Rough figures, taken from calculations and perturbed at random

1. wurtzite AlN (P63mc), Hf_Al-Li_Al pair: approximate HSE06 thermodynamic charge transition level (0/-1) from the valence band 1.17 eV
2. monoclinic ZrO2 (P21/c), N on O's site next to Ti on Zr's site: approximate HSE06 transition level above valence band (+3/+2) 1.92 eV
3. beta-Ga2O3, one C atom in place of a host O atom and Hf occupying one Ga site side by side: approximate HSE06 (remark: the host may rearrange around C_O–Hf_Ga(+3); the host may rearrange around C_O–Hf_Ga(+2)) thermodynamic charge transition level (+3/+2) from the valence band 1.63 eV
4. alpha-quartz SiO2 (P3221), P on the Si sublattice and an empty Si lattice site on neighbouring sites: approximate HSE06 (remark: P_Si–v_Si(-1) has rearranged away from the named sites; the host may rearrange around P_Si–v_Si(-1)) transition level above valence band (0/-1) 2.56 eV
5. h-BN (P63/mmc), Mg-on-B substitution adjacent to substitutional Mg on the B site: approximate HSE06 (remark: the host may rearrange around Mg_B–Mg_B(+1); Mg_B–Mg_B can rearrange into a lower defect) +1/0 level, VBM-referenced 1.1 eV
6. Hf0.5Zr0.5O2 in hafnia's polar orthorhombic form, with Hf and Zr in alternate (001) planes, complex of C substituting for O and Mg at a Hf site: approximate HSE06 (remark: the host may rearrange around C_O–Mg_Hf(+4); C_O–Mg_Hf(+4) may not be converged) transition level above valence band (+4/+2) 2.57 eV
7. 4H-SiC (P63mc), C interstitial and P occupying one Si site side by side: approximate HSE06 transition level above valence band (0/-1) 2.27 eV
8. monoclinic HfO2 (P21/c), F_i interstitial beside a Mg_Hf substitution: approximate HSE06 (remark: Mg_Hf–F_i(-1) can rearrange into a lower defect; Mg_Hf–F_i can rearrange into a lower defect) transition level above valence band (-1/-3) 1.86 eV